A fitted model's guesses for real and hypothetical materials

[ML-r²SCAN] La2Al4ZnZr3 (P-4m2): worst-axis ρ_0λ = 45.0 ×10⁻¹⁶ Ω m²
[ML-r²SCAN] Mg2Zr5CuIr (I422): worst-axis ρ_0λ = 27.2 ×10⁻¹⁶ Ω m²
[ML-r²SCAN] TmNiAuGe2 (P4/nmm): worst-axis ρ_0λ = 19.5 ×10⁻¹⁶ Ω m²
[ML-r²SCAN] Sc2FeTa2 (C2/m): worst-axis ρ_0λ = 35.1 ×10⁻¹⁶ Ω m²